Surrogate-model predictions

With estimated DFT-HSE06, we obtain for interstitial Mn next to interstitial Na in HfO2 (Pca21) (remark: shallow levels aren't counted) a trap depth E_c − E_t (2-/4-) of 0.14 eV.